Estimated by a model fitted to DFT

compound  functional  remark  work of separation [J m⁻²]
trigonal Ba$_{5}$Nb$_{4}$O$_{15}$(0001) with a cubic SrPd$_{2}$(111) overlayer  estimated r²SCAN+rVV10  this method failed a lab check: work of separation  1.69
tetragonal Ca$_{2}$ZnN$_{2}$(001) with a cubic PbSe(100) overlayer  estimated r²SCAN+rVV10  -  0.65
Os(0001) on top of LaB$_{6}$(111) (calcium hexaboride type)  estimated r²SCAN+rVV10  this method has passed no lab check, and failed one on pairs that react  3.18
tetragonal TaBO$_{4}$(110) with a cubic Na(100) overlayer  estimated r²SCAN+rVV10  this method failed a lab check: work of separation  0.83
cubic TbN(100) with a hexagonal Pt$_{2}$Ge(10$\bar{1}$0) overlayer  estimated r²SCAN+rVV10  this method failed a lab check: work of separation  2.24
cubic Tl2PtCl6(100) covered by half-Heusler YPtSb(110)  estimated r²SCAN+rVV10  -  1.03
hexagonal Ti$_{2}$AlN(10$\bar{1}$0) with a hexagonal TaS$_{2}$(0001) overlayer  estimated r²SCAN+rVV10  -  1.5
cubic Ac(100) with a hexagonal Zn(0001) overlayer  estimated r²SCAN+rVV10  -  1.9
orthorhombic SrSnO$_{3}$(001) with an orthorhombic TaB(010) overlayer  estimated r²SCAN+rVV10  this method failed a lab check: work of separation  3.72
Fm-3m Au(111) on C2/m Gd3BiO3(001)  estimated r²SCAN+rVV10  this method failed a lab check: work of separation  1.17
hexagonal Cr$_{2}$AlC(0001) with a cubic Pd(111) overlayer  estimated r²SCAN+rVV10  -  6.05
P4/mmm CoPt(101) on Fm-3m NdS(100)  estimated r²SCAN+rVV10  -  2.08
monoclinic Nb$_{2}$Se(100) with an orthorhombic Ta$_{5}$B$_{6}$(010) overlayer  estimated r²SCAN+rVV10  -  3.59
cubic LaSn$_{3}$(111) with a hexagonal Ti(0001) overlayer  estimated r²SCAN+rVV10  -  2.76
cubic SrHg(110) with an orthorhombic PtSi(100) overlayer  estimated r²SCAN+rVV10  -  2.16
R-3m KYS2(0001) on I4/mmm Ba2ZnN2(001)  estimated r²SCAN+rVV10  -  0.59
Pb(001) on NaTaO3(120) (orthorhombic perovskite structure)  estimated r²SCAN+rVV10  this method failed a lab check: a work of adhesion's change between two substrates  0.36
P6/mmm YbSi2(10-11) on I41md NbAs(101)  estimated r²SCAN+rVV10  -  2.22
P6/mmm MgB2(10-11) on I4/m Nb5Te4(110)  estimated r²SCAN+rVV10  -  1.1
tetragonal CuMnAs(001) with a W(111) [Im$\bar{3}$m] overlayer  estimated r²SCAN+rVV10  -  4.29
cubic KCl(100) with a tetragonal In(101) overlayer  estimated r²SCAN+rVV10  this method failed a lab check: work of separation  0.24
hexagonal NbB$_{2}$(11$\bar{2}$0) with a hexagonal Nb$_{3}$S$_{4}$(11$\bar{2}$0) overlayer  estimated r²SCAN+rVV10  -  1.85
orthorhombic LaBO$_{3}$(011) with an orthorhombic K$_{2}$SO$_{4}$(100) overlayer  estimated r²SCAN+rVV10  -  0.93
rhombohedral PtCoO$_{2}$(0001) with an orthorhombic NiSi(111) overlayer  estimated r²SCAN+rVV10  -  5.8